| crystal | symmetry | method | C_abs/V of a small sphere in water (400–700 nm) [μm²/μm³] |
|---|---|---|---|
| Zn3NiPt2 | P4/mmm | ML-r2SCAN | 20.8 |